Output of a DFT surrogate for possibly hypothetical materials (not simulated directly).

* Ti$_3$Al$_3$CoRe$_3$Sn$_2$ in P$\bar{6}$2m: ML-r²SCAN (remark: probably metallic, and in good metals electrons carry most of the heat) minimum lattice thermal conductivity 0.98 W/(m K)
* Hg$_3$Rh$_2$Tl$_3$ in P$\bar{6}$2m: ML-r²SCAN (remark: probably metallic, and in good metals electrons carry most of the heat) minimum lattice thermal conductivity 0.367 W/(m K)